Machine-learning estimates, not calculations

ML-estimated r2SCAN+rVV10 predicts that Pm-3m HoTl(100) on Pnma Ru2Si(010) has a work of separation of 3.59 J/m². ML-estimated r2SCAN+rVV10 gives orthorhombic CaAg (111) grown on hexagonal LiPd (10-10) a work of separation of 2.42 J/m². ML-estimated r2SCAN+rVV10 predicts that rhombohedral BaTiO<sub>3</sub> (11-20) grown on layered hexagonal MgMoN<sub>2</sub> (10-12) has a work of separation of 1.1 J/m². ML-estimated r2SCAN+rVV10 gives Pm-3n Mo3Ga(100) on P213 CoSi(100) a work of separation of 3.8 J/m². ML-estimated r2SCAN+rVV10 predicts that orthorhombic CoB (210) grown on tetragonal Nb<sub>4</sub>O<sub>5</sub> (100) has a work of separation of 3.58 J/m². ML-estimated r2SCAN+rVV10 gives bct In (110) grown on tetragonal Hf<sub>5</sub>Te<sub>4</sub> (110) a work of separation of 0.96 J/m². ML-estimated r2SCAN+rVV10 gives orthorhombic ZrGe<sub>2</sub> (010) grown on cubic GaAs (110) (remark: this method failed a lab check: work of separation) a work of separation of 1.68 J/m². ML-estimated r2SCAN+rVV10 gives tetragonal Zr<sub>2</sub>Si (211) grown on bct In (001) a work of separation of 2.12 J/m².